CsCuZnTe2 (I-4m2) by ML-r2SCAN shifted to the HSE06 gap => birefringence at long wavelengths 0.098
monoclinic Ag2 Br2 Eu1 Ru2 Si4 (P21/m) by ML-r²SCAN => states at Fermi level 0.319 per eV per atom